{"compound": "double-layer NbOsCl4", "method": "ML-r²SCAN+rVV10", "remark": "this method failed a lab check", "interfacial work of separation [J/m2]": 0.241}
{"compound": "bilayer ZrSSe", "method": "ML-r²SCAN+rVV10", "remark": "this method failed a lab check", "interfacial work of separation [J/m2]": 0.279}
{"compound": "double-layer InS", "method": "ML-r²SCAN+rVV10", "remark": "this method failed a lab check", "interfacial work of separation [J/m2]": 0.244}
{"compound": "double-layer Te2PCl5(ClH)", "method": "ML-r²SCAN+rVV10", "remark": "this method failed a lab check", "interfacial work of separation [J/m2]": 0.198}
{"compound": "double-layer CuSe2Cl", "method": "ML-r²SCAN+rVV10", "remark": "this method failed a lab check", "interfacial work of separation [J/m2]": 0.284}
{"compound": "double-layer MnLu2Te4", "method": "ML-r²SCAN+rVV10", "remark": "this method failed a lab check", "interfacial work of separation [J/m2]": 0.292}
{"compound": "double-layer TlClO2", "method": "ML-r²SCAN+rVV10", "remark": "this method failed a lab check", "interfacial work of separation [J/m2]": 0.373}
{"compound": "double-layer NbTe", "method": "ML-r²SCAN+rVV10", "remark": "this method failed a lab check", "interfacial work of separation [J/m2]": 0.460}
{"compound": "bilayer AlCu2S4", "method": "ML-r²SCAN+rVV10", "remark": "this method failed a lab check", "interfacial work of separation [J/m2]": 0.349}
{"compound": "bilayer VAgP2S6", "method": "ML-r²SCAN+rVV10", "remark": "this method failed a lab check", "interfacial work of separation [J/m2]": 0.249}
{"compound": "double-layer V2MnTe4", "method": "ML-r²SCAN+rVV10", "remark": "this method failed a lab check", "interfacial work of separation [J/m2]": 0.364}
{"compound": "double-layer Pb2NiSe4", "method": "ML-r²SCAN+rVV10", "remark": "this method failed a lab check", "interfacial work of separation [J/m2]": 0.407}